## Si<sub>2</sub>Se<sub>3</sub>S in Cm, F at the S position (FS)
ML-HSE06 results
remark: further charges may be stable
trap level E<sub>t</sub> − E<sub>v</sub> (0/-): 2.0 eV